1. a-Ca-Se-Ge (29 at.% Se and 12 at.% Ge, balance Ca): ML-r²SCAN+rVV10 (remark: a learned potential made the glass) density (d) 2.9 g/cm³
2. amorphous indium tin silicon magnesium oxide (In$_{0.44}$Sn$_{0.26}$Si$_{0.21}$Mg$_{0.09}$O$_{1.69}$): ML-r²SCAN+rVV10 (remark: a learned potential made the glass) density (d) 5.6 g/cm³
3. amorphous As55S45: ML-r²SCAN+rVV10 (remark: a learned potential made the glass) density (d) 3.5 g/cm³
4. a-Si$_{28.2}$Sr$_{5.6}$Al$_{3.8}$O$_{51.8}$N$_{10.6}$: ML-r²SCAN+rVV10 (remark: a learned potential made the glass) density (d) 2.8 g/cm³
5. Zr-B-Fe amorphous alloy (38 at.% B and 24 at.% Fe, balance Zr): ML-DFT (r2SCAN) (remark: a learned potential made the glass) density (d) 6.4 g/cm³
6. amorphous bismuth zirconium hafnium oxide (Bi$_{0.45}$Zr$_{0.28}$Hf$_{0.27}$O$_{1.775}$): ML-r²SCAN+rVV10 (remark: a learned potential made the glass) density (d) 8.0 g/cm³
7. amorphous Zn36Cu30Ge18W16 oxide: ML-r²SCAN+rVV10 (remark: a learned potential made the glass) density (d) 5.7 g/cm³
8. a-Hf$_{20.9}$Al$_{12.6}$Sr$_{10}$O$_{28.3}$N$_{28.3}$: ML-r²SCAN+rVV10 (remark: a learned potential made the glass) density (d) 6.8 g/cm³
9. a-Ge-Se-As (33 at.% Se and 10 at.% As, balance Ge): ML-r²SCAN+rVV10 (remark: a learned potential made the glass) density (d) 4.9 g/cm³
10. amorphous Ga75Sn25 oxide: ML-r²SCAN+rVV10 (remark: a learned potential made the glass) density (d) 5.7 g/cm³
11. amorphous tellurium lead zinc lanthanum oxide (Te$_{0.54}$Pb$_{0.19}$Zn$_{0.15}$La$_{0.12}$O$_{1.6}$): ML-r²SCAN+rVV10 (remark: a learned potential made the glass) density (d) 6.2 g/cm³
12. a-Te-Sn (6 at.% Sn, balance Te): ML-r²SCAN+rVV10 (remark: a learned potential made the glass) density (d) 5.9 g/cm³
13. a-B$_{27}$Si$_{15.8}$O$_{27.5}$N$_{29.8}$: ML-r²SCAN+rVV10 (remark: a learned potential made the glass) density (d) 2.2 g/cm³
14. amorphous barium tungsten oxide (Ba$_{0.62}$W$_{0.38}$O$_{1.76}$): ML-r²SCAN+rVV10 (remark: a learned potential made the glass) density (d) 5.8 g/cm³
15. amorphous Ni71Y18Si11 oxide: ML-r²SCAN+rVV10 (remark: a learned potential made the glass) density (d) 5.1 g/cm³
16. amorphous Si79Na21 oxide: ML-r²SCAN+rVV10 (remark: a learned potential made the glass) density (d) 2.3 g/cm³